SMnO3 in Pnma by ML-r2SCAN -> electron band mass 3.0 m_0
TaTe8 in I4/mmm by ML-r2SCAN -> shear modulus G 11.5 GPa
Tl(0001)/RuO2(101) (rutile type) by ML-r2SCAN+rVV10 (remark: this method failed a lab check) -> work of separation 1.23 J m-2
R-3m KLaS2(10-14) on R-3m SrCN2(01-12) by ML-r2SCAN+rVV10 (remark: this method failed a lab check) -> work of separation 0.62 J m-2
Ca2IrPdN in Pmmm by ML-r2SCAN -> heat of formation -0.72 eV/atom
Sc49Mo24Si8N19 glass by ML-r2SCAN (remark: a learned potential made the glass) -> material density 4.92 g/cc
Cs3Pa3As2P4 in P-3m1, As and Pa on each other's sites, charge: 0 by ML-r2SCAN -> energy required to interchange two atoms on nearby lattice sites 4.12 eV
In3Sn in C2/m, In and Sn on each other's sites, charge: 0 by ML-r2SCAN -> energy required to interchange two atoms on nearby lattice sites 0.05 eV